Output of a DFT surrogate for possibly hypothetical materials:

- Ta3B4/GaN(000-1) interface: ML-r²SCAN with HSE06 band edges (remark: this method failed a lab check) Schottky barrier height for electrons 0.55 eV
- BeP8Te (P2_1/m): ML-r²SCAN+rVV10 formation enthalpy -0.06 eV atom⁻¹